Surrogate-model predictions

crystal	method	interface separation energy [J m-2]
Zr2Si(211)/Zr2Ni(211) interface	ML-r2SCAN+rVV10	3.68